1. monoclinic Ca3 Cs2 I8 in C2/m: ML-r2SCAN+rVV10 hole mass 4.9 m_e
2. TaAl3–N-terminated diamond(111) interface: ML-r2SCAN with HSE06 band edges (remark: this method failed a lab check) electron barrier 1.53 eV